ML estimates for known or invented materials (not calculations):

Within ML-r2SCAN meta-GGA, Dy on top of 3C-SiC(100) is found to have an interface energy of 0.81 J/m².